Machine-learning estimates, not calculations

{"compound": "Si3N4", "space_group": "P63/m", "system": "tellurium hopping via vacancies, β-phase, on N's site, paired with a vacancy of N, charge +2", "method": "ML-HSE06", "kinetic barrier to long-range diffusion [eV]": 4.93}
{"compound": "NiSi", "space_group": "Pnma", "system": "Cu_Si with a neighbouring V_Si, orthorhombic", "method": "ML-r2SCAN", "diffusion barrier [eV]": 1.66}
{"compound": "SiC", "space_group": "F-43m", "system": "migration of interstitial titanium, 3C, charge +1", "method": "ML-r2SCAN", "activation energy for migration [eV]": 2.46}
{"compound": "ZnSe", "space_group": "F-43m", "system": "interstitial Ni diffusion, zinc-blende, charge +2", "method": "ML-HSE06", "migration barrier [eV]": 0.56}
{"compound": "germanium", "system": "Ag interstitial with charge 0", "method": "estimated r2SCAN", "rate-limiting migration barrier [eV]": 0.29}
{"compound": "garnet Y3Al5O12", "system": "interstitially diffusing Sn, q = 0", "method": "ML-predicted HSE06", "energy barrier for diffusion (excluding formation) [eV]": 0.7}
{"compound": "Al2O3", "space_group": "C2/m", "system": "Ta in interstitial configuration with charge +5, θ-phase", "method": "ML-estimated r2SCAN", "migration barrier [eV]": 2.37}
{"compound": "rutile SnO2", "system": "Fe_Sn + V_Sn complex [-5]", "method": "surrogate HSE06", "kinetic barrier to long-range diffusion [eV]": 2.03}
{"compound": "WS2", "system": "Mo_i [0], bulk 2H", "method": "ML-estimated r2SCAN", "hopping barrier for long-range diffusion [eV]": 1.39}
{"compound": "CdTe", "system": "F_Te–V_Te pair [-1], zinc-blende", "method": "ML-HSE06", "hopping barrier for long-range diffusion [eV]": 1.74}
{"compound": "AlAs", "space_group": "F-43m", "system": "La migration by the interstitial mechanism, zinc-blende, charge +3", "method": "ML-HSE06", "long-range migration barrier [eV]": 1.61}
{"compound": "rutile TiO2", "system": "+2 state of Ge interstitial", "method": "surrogate HSE06", "diffusion barrier [eV]": 1.01}